According to ML-PBE0, hexagonal BaClF$_{3}$ (No. 187) has a high-frequency dielectric constant ε$_{∞}$ of 2.51.
According to ML-DFT-HSE06, monoclinic Eu$_{2}$F$_{2}$O$_{9}$Ti$_{4}$ (No. 12) has a high-frequency dielectric constant ε$_{∞}$ of 5.29.
At the ML-HSE06, on the structure from r2SCAN+U level, monoclinic FeH$_{6}$O$_{6}$Sr$_{2}$ (No. 14) shows a high-frequency dielectric constant ε$_{∞}$ of 2.90.
According to ML-r2SCAN and r2SCAN+rVV10, triclinic Cs$_{2}$LiNbTe$_{4}$ (No. 2) has a high-frequency dielectric constant ε$_{∞}$ of 5.21.
At the ML-DFT-HSE06 level, monoclinic CrN$_{4}$ScY (No. 11) shows a high-frequency dielectric constant ε$_{∞}$ of 6.97.
At the ML-r2SCAN+U and HSE06 level, V5CoSiO14 (R-3) shows a high-frequency dielectric constant ε$_{∞}$ of 4.61.
According to ML-r2SCAN and r2SCAN+rVV10, RbCd4As3 (P4/mmm) has a high-frequency dielectric constant ε$_{∞}$ of 11.0.
At the ML-r2SCAN and r2SCAN+rVV10 level, triclinic MgSc$_{3}$O$_{3}$(OH)$_{5}$·H$_{2}$O (No. 2) shows a high-frequency dielectric constant ε$_{∞}$ of 3.18.
At the ML-DFT-HSE06 level, tetragonal As$_{8}$Ca$_{10}$Li$_{4}$Ra$_{3}$Sb$_{2}$ (No. 107) shows a high-frequency dielectric constant ε$_{∞}$ of 7.76.
According to ML-DFT-HSE06, trigonal F$_{9}$Ga$_{2}$In (No. 150) has a high-frequency dielectric constant ε$_{∞}$ of 2.11.
At the ML-r2SCAN and HSE06 level, monoclinic CaMoO$_{4}$ (No. 14) shows a high-frequency dielectric constant ε$_{∞}$ of 3.11.
According to ML-DFT-HSE06, monoclinic Ba$_{2}$CaP$_{2}$ (No. 14) has a high-frequency dielectric constant ε$_{∞}$ of 6.42.
At the ML-DFT-HSE06 level, rhombohedral Ba$_{3}$S$_{6}$TlY (No. 167) shows a high-frequency dielectric constant ε$_{∞}$ of 5.58.
At the ML-r2SCAN and r2SCAN+rVV10 level, orthorhombic BeGe$_{2}$Te$_{3}$ (No. 36) shows a high-frequency dielectric constant ε$_{∞}$ of 14.1.
At the ML-DFT-HSE06 level, monoclinic GeS$_{5}$Y$_{2}$ (No. 14) shows a high-frequency dielectric constant ε$_{∞}$ of 6.40.
According to ML-DFT-r2SCAN, rhombohedral B$_{2}$BaO$_{4}$ (No. 166) has a high-frequency dielectric constant ε$_{∞}$ of 2.71.
According to ML-DFT-r2SCAN, Mg2VO3 (P-3m1) has a high-frequency dielectric constant ε$_{∞}$ of 4.08.
At the ML-DFT-HSE06 level, tetragonal Ca$_{4}$MgO$_{5}$ (No. 79) shows a high-frequency dielectric constant ε$_{∞}$ of 3.32.
At the ML-DFT-HSE06 level, triclinic ordered Ca$_{1.5}$Sr$_{0.5}$FeC$_{3}$O$_{9}$ (No. 2) shows a high-frequency dielectric constant ε$_{∞}$ of 2.75.
At the ML-r2SCAN+U and HSE06 level, rhombohedral Cr$_{2}$NiO$_{8}$Sr (No. 148) shows a high-frequency dielectric constant ε$_{∞}$ of 4.06.
At the ML-DFT-r2SCAN level, orthorhombic BaGa$_{4}$Se$_{7}$ (No. 31) shows a high-frequency dielectric constant ε$_{∞}$ of 6.23.
At the ML-DFT-r2SCAN level, monoclinic Ca$_{3}$La$_{6}$O$_{18}$SnTi$_{2}$ (No. 5) shows a high-frequency dielectric constant ε$_{∞}$ of 4.35.
According to ML-r2SCANh, monoclinic LaN$_{3}$O$_{2}$ (No. 11) has a high-frequency dielectric constant ε$_{∞}$ of 3.38.
At the ML-r2SCANh level, Li6MgGeSe5 (Cmc21) shows a high-frequency dielectric constant ε$_{∞}$ of 5.04.